Approximate values from a learned model for known or invented materials (not simulated directly):

Calculations on the (201) face of Ag1 Au2 Se4 Ta1 [#111] (from the bulk band edges) with ML-r2SCAN+rVV10 yield an ionization potential (IP) of 5.12 eV.